Calculated results with some random noise added

cubic Sc2O3 (Ia-3), O vacancy paired with F on the O sublattice at nearest-neighbour distance / approximate HSE06 / equilibrium binding energy at the conduction band's bottom -0.35 eV
wurtzite AlN, germanium on the aluminum site next to scandium on the aluminum site / approximate HSE06 (remark: some electrons of Ge_Al–Sc_Al(-2) may be the host's own) / charge-conserving binding energy for Ge_Al(-1) + Sc_Al(0) + e⁻ → Ge_Al–Sc_Al(-2) 0.14 eV
cuprite Cu2O, substitutional Mg on the Cu site as a nearest neighbour of the H interstitial / approximate HSE06 (remark: the host may rearrange around Mg_Cu–H_i(0); the host may rearrange around H_i(-1)) / binding energy (positive if they attract) (Mg_Cu(+1) + H_i(-1) → Mg_Cu–H_i(0)) 1.67 eV
4H-SiC, Cl at a C site next to Mg substituting for Si / approximate HSE06 / neutral binding energy 6.64 eV
HfSiO4 (I41/amd), complex of P on the Si site and an extra, interstitial H atom / approximate HSE06 / binding energy with pair and constituents neutral 3.89 eV
ferroelectric orthorhombic HfO2, vacancy on the O sublattice with Y on the Hf sublattice as its nearest neighbour / approximate HSE06 / binding energy for Y_Hf(-1) + v_O(0) → Y_Hf–v_O(-1) -0.01 eV
bixbyite Y2O3, Al_Y-Zr_Y pair / approximate HSE06 / binding energy (positive if they attract) (Al_Y(0) + Zr_Y(+1) → Al_Y–Zr_Y(+1)) 0.13 eV
HfZrO4 (Pc), Y_Zr substitutional defect directly beside a single La atom replacing Zr, an ordered alloy / approximate HSE06 / binding energy for all-neutral constituents 0.82 eV
monoclinic Ga2O3, Cl on the O sublattice and Si at a site normally held by Ga on neighbouring sites / approximate HSE06 / binding energy evaluated at the host's own trapped hole's level -1.14 eV
wurtzite GaN, 1NN complex of Ca substituting for Ga with an empty N lattice site / approximate HSE06 / E_B (neutral) 3.76 eV
alpha-Al2O3 (R-3c), V_Al defect and substitutional Hf on the Al site on neighbouring sites / approximate HSE06 (remark: v_Al can rearrange into a lower defect) / binding energy, neutral complex from neutral partners 6.67 eV
zinc-blende ZnTe, N_Te substitutional defect as a nearest neighbour of a single N atom replacing Te / approximate HSE06 / binding energy when E_F lies at mid-gap -0.7 eV
cubic GaSb, nearest-neighbor pair of a Sb vacancy and a Si_Sb substitution / approximate HSE06 (remark: Si_Sb–v_Sb can rearrange into a lower defect; v_Sb can rearrange into a lower defect) / pair binding energy (Si_Sb(-1) + v_Sb(+1) → Si_Sb–v_Sb(0)) 0.21 eV
wurtzite ZnO, Li_i defect next to one Ag atom in place of a host Zn atom / approximate HSE06 / energy gain upon Ag_Zn(0) + Li_i(+1) → Ag_Zn–Li_i(+1) 0.26 eV
zinc-blende GaAs, In occupying one Ga site with the C_As substitutional defect as its nearest neighbour / approximate HSE06 / binding energy at E_F = the valence band's top 0.2 eV
α-quartz SiO2, Sn_Si substitution paired with interstitial Na / approximate HSE06 / binding energy for E_F pinned at mid-gap 0.08 eV